Predictions of a model fitted to DFT for real and hypothetical materials (not first-principles results):

Calculations on Cr on H's site in KH3Se2O8 (P21/c) with ML-r2SCAN with HSE06 band edges (remark: further charges may be stable) yield a transition level above valence band (+1/0) of 3.3 eV.
With ML-r2SCAN on a learned potential's paths, we obtain for S hopping between interstitial positions in tetragonal Na$_{5}$Co$_{2}$S$_{5}$ (I4mm) (path: the easiest) a migration barrier of 0.6 eV.
Calculations on monoclinic NdNiSeO$_{5}$ (P2$_{1}$) with ML-r2SCAN+U yield a hole mass of 9 m_e.
Calculations on amorphous 55.5HfO$_{2}$-15.6La$_{2}$O$_{3}$-28.9ZrO$_{2}$ (mol%) with ML-r2SCAN with HSE06's shift (remark: a learned potential made the glass; this method failed a lab check) yield an estimated Tauc gap of 5.3 eV.
Calculations on monoclinic Tl$_{3}$Ce$_{2}$BiS$_{6}$ (C2/m) with ML-r2SCAN+rVV10 yield an estimated band gap of 0.6 eV.
Calculations on hexagonal Ba$_{5}$Ti$_{5}$Au (P-6m2) with ML-DFT-r2SCAN yield a plasma frequency of 1.6 eV.
With ML-r2SCAN+rVV10 with HSE06 band edges, we obtain for P6$_{2}$22 NbSi$_{2}$(10-10) on R-3m Bi$_{2}$Te$_{2}$S(0001) (remark: this method failed a lab check) an electron barrier of -0.7 eV.
Calculations on the Re$_{3}$V/a-HfO$_{2}$ interface with ML-DFT-r2SCAN (remark: a learned potential made the glass) yield a unrelaxed work of separation of 3.0 J/m².